Estimated by a model fitted to DFT

[ML-predicted r2SCAN+rVV10] Pm-3m MgAg(111) on F-43m BeTe(111)B (remark: this method failed a lab check: work of separation): work of separation = 1.17 J/m²
[ML-predicted r2SCAN+rVV10] monoclinic Nb6C5 (11-1) on hexagonal NbN (10-12): work of separation = 3.73 J/m²
[ML-predicted r2SCAN+rVV10] rhombohedral RbErO2 (0001) on NaCl-type TbN (100): work of separation = 0.15 J/m²
[ML-predicted r2SCAN+rVV10] interface between Na (110) and W2C (101) (remark: this method has passed no lab check, and failed one on pairs that react): work of separation = 1.42 J/m²
[ML-predicted r2SCAN+rVV10] hexagonal BaAg5 (10-10) on tetragonal Ti2N (110): work of separation = 2.73 J/m²
[ML-predicted r2SCAN+rVV10] tetragonal Nb5Ge3 (101) on trigonal Cs2PtC2 (10-10) (remark: this method failed a lab check: work of separation): work of separation = 0.88 J/m²
[ML-predicted r2SCAN+rVV10] MAX-phase V2GaC (0001) on cubic SrF2 (110) (remark: this method failed a lab check: work of separation): work of separation = 0.53 J/m²
[ML-predicted r2SCAN+rVV10] Cd(0001) on B-ended MgB2(10−14) (aluminium diboride structure) (remark: this method has passed no lab check, and failed one on pairs that react): work of separation = 1.17 J/m²
[ML-predicted r2SCAN+rVV10] orthorhombic NaAlF4 (010) on chalcopyrite CaGeN2 (110): work of separation = 0.65 J/m²
[ML-predicted r2SCAN+rVV10] Cr(110) on BaF2(110) (fluorite structure) (remark: this method failed a lab check: a work of adhesion's change between two substrates): work of separation = 0.63 J/m²
[ML-predicted r2SCAN+rVV10] interface between Sr (111) and ReB2 (10−10) (remark: this method has passed no lab check, and failed one on pairs that react): work of separation = 2.54 J/m²
[ML-predicted r2SCAN+rVV10] pyrochlore Bi2Ru2O7 (111) on zircon GdVO4 (100) (remark: this method failed a lab check: work of separation): work of separation = 1.29 J/m²
[ML-predicted r2SCAN+rVV10] P42/mnm MgSb2O6(100) on Pn-3m SiC2N4(100): work of separation = 1.14 J/m²
[ML-predicted r2SCAN+rVV10] pyrite-type PdSb2 (100) on MgCu2-type NdPt2 (111): work of separation = 2.29 J/m²
[ML-predicted r2SCAN+rVV10] face-centered cubic Th (111) on L-Mg2NF (001) (remark: this method failed a lab check: work of separation): work of separation = 1.35 J/m²
[ML-predicted r2SCAN+rVV10] anti-Ruddlesden-Popper Na4OI2 (001) on chalcopyrite AgAlTe2 (101): work of separation = 0.21 J/m²
[ML-predicted r2SCAN+rVV10] tetragonal InGaSb2 (100) [zincblende (110)] on wurtzite CuI (10-10): work of separation = 0.23 J/m²
[ML-predicted r2SCAN+rVV10] TiAl3-type NbGa3 (001) on tetragonal WB (112): work of separation = 3.71 J/m²
[ML-predicted r2SCAN+rVV10] cubic LuMg (100) on tetragonal W2B (001): work of separation = 3.68 J/m²
[ML-predicted r2SCAN+rVV10] P6222 TaGe2(0001) on F-43m HfPdSn(110) (remark: this method failed a lab check: work of separation): work of separation = 2.87 J/m²
[ML-predicted r2SCAN+rVV10] rutile-type IrO2 (101) on tetragonal Ga2AsP (001) [zincblende (100)] (remark: this method failed a lab check: work of separation): work of separation = 1.58 J/m²
[ML-predicted r2SCAN+rVV10] cubic YMg (110) on tetragonal Mo2N (001): work of separation = 3.03 J/m²
[ML-predicted r2SCAN+rVV10] cubic Rb2Se (110) on cubic GaP (110): work of separation = 0.57 J/m²
[ML-predicted r2SCAN+rVV10] tetragonal Pd4Se (110) on tetragonal AgInSe2 (101) (remark: this method failed a lab check: work of separation): work of separation = 1.92 J/m²
[ML-predicted r2SCAN+rVV10] tetragonal AgLaOS (102) on orthorhombic PbBi2S4 (001): work of separation = 1.06 J/m²
[ML-predicted r2SCAN+rVV10] orthorhombic NiGe (101) on MAX-phase V2GaC (10-10): work of separation = 2.16 J/m²
[ML-predicted r2SCAN+rVV10] rhombohedral Bi (0001) on face-centered cubic Pd (110): work of separation = 2.34 J/m²
[ML-predicted r2SCAN+rVV10] interface between Ga (010) and Hf-ended SrHfO3 (101) (remark: this method failed a lab check: a work of adhesion's change between two substrates): work of separation = 0.86 J/m²
[ML-predicted r2SCAN+rVV10] interface between Ce (001) and Mo-ended SrMoO3 (001) (remark: this method has passed no lab check, and failed one on pairs that react): work of separation = 2.86 J/m²
[ML-predicted r2SCAN+rVV10] delafossite PtCoO2 (0001) on body-centered cubic W (110): work of separation = 7.12 J/m²
[ML-predicted r2SCAN+rVV10] rutile-type RuO2 (101) on cubic ScAs (100): work of separation = 1.73 J/m²
[ML-predicted r2SCAN+rVV10] Pm-3m ThRh3(110) on I4/mmm Sr4As2O(001) (remark: this method failed a lab check: work of separation): work of separation = 2.14 J/m²